Machine-learning estimates, not calculations

At the ML-estimated r²SCAN+rVV10 level, Mo2C (101) on a ZrCl2 (0001) substrate (remark: this method failed a lab check: work of separation) shows a work of separation of 0.51 J/m².
At the ML-estimated r²SCAN+rVV10 level, Li2Te (111) on a SnO2 (100) substrate shows a work of separation of 0.68 J/m².
At the ML-estimated r²SCAN+rVV10 level, CuTe (001) on a Sn (101) substrate shows a work of separation of 0.46 J/m².
According to ML-estimated r²SCAN+rVV10, Re (0001) on a BeO (0001)A substrate (remark: this method failed a lab check: work of separation) has a work of separation of 2.15 J/m².